Estimated by a model fitted to DFT

cubic ScS(100)/tetragonal TaAs(103) interface
functional: surrogate r²SCAN+rVV10
work of separation: 1.35 J/m^2

monoclinic TaS3(10-2)/tetragonal CuAu(110) interface
functional: surrogate r²SCAN+rVV10
work of separation: 0.78 J/m^2

film of Mg(0001) on V-terminated V3Si(111) (A15 structure)
functional: surrogate r²SCAN+rVV10
remark: this method has passed no lab check, and failed one on pairs that react
work of separation: 2.3 J/m^2

cubic ErAuSn(110)/hexagonal BeO(11-20) interface
functional: surrogate r²SCAN+rVV10
work of separation: 0.87 J/m^2

cubic ScAs(100)/cubic SnF3(100) interface
functional: surrogate r²SCAN+rVV10
remark: this method failed a lab check: work of separation
work of separation: 0.74 J/m^2

C15 ZrW2(110)/tetragonal Y2BiO2(001) interface
functional: surrogate r²SCAN+rVV10
work of separation: 3.03 J/m^2

L12 CuAu3(100)/CrB-type NiB(111) interface
functional: surrogate r²SCAN+rVV10
work of separation: 2.9 J/m^2

hexagonal Pd2Ge(11-21)/tetragonal KAgO(101) interface
functional: surrogate r²SCAN+rVV10
remark: this method failed a lab check: work of separation
work of separation: 1.28 J/m^2

cubic CoGa(110)/tetragonal Ti5Te4(110) interface
functional: surrogate r²SCAN+rVV10
work of separation: 1.26 J/m^2

cubic SrPd2(100)/B2 YAg(100) interface
functional: surrogate r²SCAN+rVV10
work of separation: 2.79 J/m^2

hexagonal Nb2AlC(0001)/orthorhombic Si2N2O(100) interface
functional: surrogate r²SCAN+rVV10
remark: this method failed a lab check: work of separation
work of separation: 3.51 J/m^2

Fm-3m Co2MnSn(110) on P42/mnm MnO2(100)
functional: surrogate r²SCAN+rVV10
remark: this method failed a lab check: work of separation
work of separation: 1.97 J/m^2